Formula & Space group & Case & Theory & Remark & Result \\
\hline
BaZnS2 & P3121 & S antisite on the Ba site, in the growth that favours it most & ML-r2SCAN with HSE06 band edges & further charges may be stable & formation energy ΔEf with the Fermi level at the center of the bandgap 1.55 eV \\
ordered Mg0.25Cd0.5Zn0.25Se & I-4 & substitutional Al impurity at the Zn site & an ML model of the study of a defect (r2SCAN+rVV10, against HSE06's band edges, with one trapped carrier's self-interaction removed) & further charges may be stable & defect formation energy E_f (EF at midgap, most favorable chemical potentials) -0.58 eV \\
ScGaTe3 & Cc & vacancy on the Ga sublattice, in the growth that favours it most & ML-r2SCAN+rVV10 with HSE06 band edges & further charges may be stable & formation energy ΔEf with the Fermi level at the center of the bandgap 1.11 eV \\
ordered Ga0.5Al0.5As & I-42d & substitutional Se impurity at the As site, in the growth that favours it most & ML-r2SCAN with HSE06 band edges & further charges may be stable & formation energy ΔEf with the Fermi level at the center of the bandgap 0.59 eV \\
LaCu3Sc2O6 & P-62m & Cu antisite on the Sc site, in the growth that favours it most & ML-r2SCAN with HSE06 band edges & further charges may be stable & formation energy ΔEf with the Fermi level at the center of the bandgap -0.08 eV \\
Bi14Mo5O36 & C2 & interstitial H & an ML model of the study of a defect (r2SCAN, against HSE06's band edges) & further charges may be stable & defect formation energy E_f (EF at midgap, most favorable chemical potentials) 0.15 eV \\
CsSnBi & Imm2 & interstitial C, in the growth that favours it most & ML-r2SCAN with HSE06 band edges & further charges may be stable & formation energy ΔEf with the Fermi level at the center of the bandgap 3.90 eV \\
MgGa2SiAs4 & I-42m & substitutional Fe impurity at the Ga site, in the growth that favours it most & ML-r2SCAN with HSE06 band edges & further charges may be stable & formation energy ΔEf with the Fermi level at the center of the bandgap 0.99 eV \\
Sr2CdS3 & Cc & substitutional Br impurity at the S site, in the growth that favours it most & ML-r2SCAN+rVV10 with HSE06 band edges & further charges may be stable & formation energy ΔEf with the Fermi level at the center of the bandgap 0.14 eV \\
Sr2TiO4 & I4/mmm & substitutional Al impurity at the Ti site, in the growth that favours it most & ML-r2SCAN with HSE06 band edges & further charges may be stable & formation energy ΔEf with the Fermi level at the center of the bandgap -0.26 eV \\
Sr6ZrO8 & Fm-3m & substitutional N impurity at the O site, in the growth that favours it most & ML-r2SCAN with HSE06 band edges & further charges may be stable & formation energy ΔEf with the Fermi level at the center of the bandgap 1.77 eV \\
CuFeSeS & Pmm2 & substitutional N impurity at the S site, in the growth that favours it most & ML-r2SCAN+rVV10 with HSE06 band edges & further charges may be stable & formation energy ΔEf with the Fermi level at the center of the bandgap 2.28 eV \\
ScOF & P21/c & Sc vacancy, in the growth that favours it most & ML-r2SCAN with HSE06 band edges & further charges may be stable & formation energy ΔEf with the Fermi level at the center of the bandgap 2.23 eV \\
Ca2ScAsO6 & P21/c & vacancy on the Sc sublattice, in the growth that favours it most & ML-r2SCAN with HSE06 band edges & further charges may be stable & formation energy ΔEf with the Fermi level at the center of the bandgap 0.83 eV \\
Y3InSe6 & P63mc & vacancy on the Se sublattice, in the growth that favours it most & ML-r2SCAN+rVV10 with HSE06 band edges & further charges may be stable & formation energy ΔEf with the Fermi level at the center of the bandgap 1.72 eV \\
BeTe & F-43m & substitutional Al impurity at the Be site, in the growth that favours it most & ML-r2SCAN with HSE06 band edges & further charges may be stable & formation energy ΔEf with the Fermi level at the center of the bandgap 0.69 eV \\